## TiTaCo4Zn2 intermetallic (#123)
ML-r2SCAN results
bulk modulus: 173 GPa

## Mn2CuNi intermetallic (#194)
ML-r2SCAN results
bulk modulus: 125 GPa